Formula  Functional  Remark  Result
β-Al0.25Ga1.75O3/β-Al0.5In0.5GaO3 on β-Ga2O3(−201)  an ML model of a dielectric-dependent hybrid + spin-orbit coupling  this method failed a lab check  hole barrier from β-Al0.25Ga1.75O3 into β-Al0.5In0.5GaO3 -0.4 eV
Sr0.5Pb0.5Hf0.25Ti0.75O3/La0.5Bi0.5GaO3 on NaSbO3(001)  an ML model of a dielectric-dependent hybrid + spin-orbit coupling  this method failed a lab check  hole barrier from Sr0.5Pb0.5Hf0.25Ti0.75O3 into La0.5Bi0.5GaO3 0.4 eV